Estimates for ideal, clean interfaces

1. TiSi<sub>2</sub>(010) [Fddd] with a cubic ThN(111) overlayer: ML-r2SCAN+rVV10 ideal work of separation 2.94 J/m^2
2. Fm-3m TiC(100) on Pm-3m Mg3NF3(100): ML-r2SCAN+rVV10 (remark: this method failed a lab check: work of separation) ideal work of separation 2.22 J/m^2